Machine-learning estimates, not calculations

With ML-HSE06, we obtain for zinc replacing a germanium atom paired with a silicon vacancy in SiGe, ordered as zinc blende (the real alloy is random) a neutral complex dissociation energy of 1.77 eV.